Throughout this document, values are a machine-learned model's estimates of what the named functional would produce, not calculations or measurements. Some random noise has been added.

Note that the ML-predicted HSE06 binding energy E$_{b}$ (energy cost of separating the pair) for neutral defects for the $\mathrm{N_{i}}$–$\mathrm{Ti_{Ga}}$ pair in beta-Ga$_{2}$O$_{3}$ is 2.3 eV.
We report the ML-predicted r2SCAN segregation energy (minimum dopant energy over interface sites minus its energy within the semiconductor) for the Ni₃Ge/Ge(110) interface with the vanadium interstitial (remark: an idealized interface) as about -2.56 eV.
In ML-predicted r2SCAN, the interfacial work of separation associated with the interface between Ru(0001) and O-terminated PdCoO₂(0001) containing 12.5 F atoms per square nanometre (remark: not checked against measurements) is 0.14 J m⁻².
What does ML-predicted r2SCAN give for the interfacial dopant segregation energy of the Er/Si(110) interface with a single C interstitial (remark: an idealized interface)? -2.6 eV.
ML-predicted r2SCAN predicts the dopant segregation energy (positive if the dopant prefers the semiconductor interior to every interface site) for an interface between YIn (relaxed from COD 1539397) and Si(111) containing an interstitial F atom (remark: an idealized interface) to be -3.45 eV.
In this work, the minimum segregation energy (interface minus semiconductor interior, at the most favourable site) for a single vanadium interstitial at the buried interface of NbCr₂-covered Si(111) (remark: an idealized interface) at the ML-predicted r2SCAN level is -3.2 eV.
Using ML-predicted r2SCAN, we find that the interfacial work of separation for Au(111)/baddeleyite-structured HfO₂(1̄11) with B at 0.92 monolayer coverage between film and substrate (remark: not checked against measurements) is 0.8 J m⁻².
When an interface holding an amount of Si equivalent to 0.71 ML between NiAl(110) and Ta-terminated Ta₂B(001) (remark: not checked against measurements) is treated with ML-predicted r2SCAN, the work of separation is 2.00 J m⁻².
Using ML-predicted HSE06, we find that the binding energy of the complex for neutral pair from neutral constituents (energy cost of separating the pair) for La on Ge's site next to interstitial H in zinc-blende SiGe (F-43m, an ordered alloy) is 2.42 eV.
